Neural-network predictions (not calculations)

We ran an ML model of a dielectric-dependent hybrid + SOC on the β-AlGa0.75In0.25O3–β-Ga2O3 heterointerface, (−201) orientation, at the in-plane lattice constant of β-Al0.75Ga1.25O3 (remark: this method failed a lab check) and found that its conduction band lineup (β-Ga2O3 measured from β-AlIn0.25Ga0.75O3) is -0.61 eV.